crystal, symmetry, case, functional, ionization potential (IP) [eV]
(001) La4Mg4Sn2Ru3O17 surface, "P-1, triclinic", -, ML-r²SCAN, 3.5
(10-10) RbNaPbTiO4 surface, "R3, rhombohedral", -, ML-r²SCAN, 4.6
RuZn2O2(PO4), "Pnma, orthorhombic", (212) facet, ML-r²SCAN, 5.4
LiCa2NO, P4mm, (100) surface, ML-r²SCAN, 2.5
(30-1) CdBe3O4 surface, "P2_1, monoclinic", -, ML-r2SCAN+rVV10, 6.3
Mn5Si4O14, P-1, (11-1) surface, ML-r²SCAN, 5.8
(112) RbPdH3 surface, "P4/mbm, tetragonal", -, ML-r2SCAN+rVV10, 4.4
(010) LiCu3ZnSi2S7 surface, "Cc, monoclinic", -, ML-r²SCAN, 5.0